Estimated by a model fitted to DFT

Within ML-r2SCAN+rVV10, hexagonal AuSn(0001)/rhombohedral RbSmO₂(101̄4) (remark: this method failed a lab check: work of separation) is found to have a work of separation of 0.99 J/m².
Within ML-r2SCAN+rVV10, monoclinic Ca₃V₂O₈(112̄)/tetragonal BaCu₂O₂(100) is found to have a work of separation of 0.85 J/m².
Within ML-r2SCAN+rVV10, P42/mnm CoGa3(111) on P63mc CdSe(0001)A (remark: this method failed a lab check: work of separation) is found to have a work of separation of 1.25 J/m².
Within ML-r2SCAN+rVV10, I-42m Cu2CdSiTe4(103) on Cmcm KCuO2(110) is found to have a work of separation of 0.4 J/m².
Within ML-r2SCAN+rVV10, monoclinic Ga₂O₃(100)/half-Heusler LiAlGe(110) is found to have a work of separation of 1.24 J/m².
Within ML-r2SCAN+rVV10, hexagonal HfB₂(101̄1)/tetragonal HgCdTe₂(100) [zincblende (110)] (remark: this method failed a lab check: work of separation) is found to have a work of separation of 1.53 J/m².
face-centered cubic Au(111)/tetragonal CuAu(001) was studied in ML-r2SCAN+rVV10, where its work of separation equals 3.03 J/m².
tetragonal SrCu₂O₂(100)/trigonal MgI₂(0001) was studied in ML-r2SCAN+rVV10, where its work of separation equals 0.37 J/m².
P-3m1 Hf2N2S(01-11) on I-42d SiO2(110) was studied in ML-r2SCAN+rVV10, where its work of separation equals 1.68 J/m².
Within ML-r2SCAN+rVV10, Pnma PtSi(100) on P63/mmc Lu(0001) is found to have a work of separation of 4.26 J/m².
P21/c Bi2O3(010) on F-43m AlSb(110) was studied in ML-r2SCAN+rVV10, where its work of separation equals 0.4 J/m².
cubic Ni₃Ge(110)/hexagonal Ti(101̄0) was studied in ML-r2SCAN+rVV10, where its work of separation equals 5.12 J/m².
Within ML-r2SCAN+rVV10, hexagonal NbAu₂(112̄0)/orthorhombic Bi₂TeO₆(010) (remark: this method failed a lab check: work of separation) is found to have a work of separation of 2.36 J/m².
cubic Mo₃Si(110)/ReO3-type UO₃(110) was studied in ML-r2SCAN+rVV10 (remark: this method failed a lab check: work of separation), where its work of separation equals 2.52 J/m².
Within ML-r2SCAN+rVV10, cubic ZrRu(100)/tetragonal Mo₂N(001) is found to have a work of separation of 3.91 J/m².
Al₃Sc(111) in contact with TaN-ended Ta₂N(1̄21̄1) was studied in ML-r2SCAN+rVV10 (remark: this method has passed no lab check, and failed one on pairs that react), where its work of separation equals 3.09 J/m².
Within ML-r2SCAN+rVV10, orthorhombic ZrSi(001)/rhombohedral InSe(0001) (remark: this method failed a lab check: work of separation) is found to have a work of separation of 0.79 J/m².
Pm-3m HfIr3(100) on Fm-3m TiN(100) was studied in ML-r2SCAN+rVV10, where its work of separation equals 3.25 J/m².
cubic Nb₃Sn(100)/body-centered cubic Li(110) was studied in ML-r2SCAN+rVV10, where its work of separation equals 1.81 J/m².
Pm-3m TmTl(111) on C2/m Ta2Te3(20-1) was studied in ML-r2SCAN+rVV10, where its work of separation equals 1.36 J/m².
Pmmn Cu3Al(100) on P63/mmc Ta2AlC(0001) was studied in ML-r2SCAN+rVV10, where its work of separation equals 4.44 J/m².
Within ML-r2SCAN+rVV10, P63/mmc Hf2S(0001) on I-42d SiO2(101) (remark: this method failed a lab check: work of separation) is found to have a work of separation of 2.97 J/m².
hexagonal Nb₂AlC(0001)/zinc-blende AgI(110) was studied in ML-r2SCAN+rVV10 (remark: this method failed a lab check: work of separation), where its work of separation equals 1.86 J/m².
hexagonal WC(101̄1)/cubic Laves phase YRh₂(100) was studied in ML-r2SCAN+rVV10, where its work of separation equals 3.86 J/m².